ML estimates for possibly hypothetical materials

Calculations on monoclinic NiGeSe₄ (P2₁/c) with ML-r2SCAN meta-GGA yield a bulk modulus B_0 of 64 GPa.
Calculations on amorphous Si₀.₄₃B₀.₃₃Ca₀.₂₄O₁.₂₄N₀.₂₄ with ML-r2SCAN+rVV10 (remark: a learned potential made the glass) yield an energy of formation of -2.63 eV per atom.
With ML-r2SCAN meta-GGA, we obtain for orthorhombic iridium boride Ir₂B (Pnma) an E_form of -0.11 eV per atom.
Calculations on In0.125Ga0.875As0.8125P0.1875/InP on Al0.8125Ga0.1875P(001) with ML-HSE06 + SOC (remark: this method failed a lab check) yield a valence-band offset (In₀.₁₂₅Ga₀.₈₇₅As₀.₈₁₂₅P₀.₁₈₇₅ minus InP) of 0.26 eV.
Calculations on trigonal rubidium cobalt protactinium oxide Rb₃Co₂PaO₆ (P3̄) with ML-r2SCAN+U yield an electron effective mass m* of 5.0 m_0.
With ML-r2SCAN meta-GGA, we obtain for orthorhombic magnesium zirconate (Pnma) an electron effective mass m* of 1.23 m_0.
With ML-r2SCAN meta-GGA, we obtain for monoclinic lanthanum actinium oxide LaAcO₄ (P2/c) a shear modulus of elasticity of 47.1 GPa.
With ML-r2SCAN+rVV10, we obtain for a Sn (100)/NaTaO₃ (001) stack (remark: this method failed a lab check) an ideal work of separation (W_sep) of 0.53 J m-2.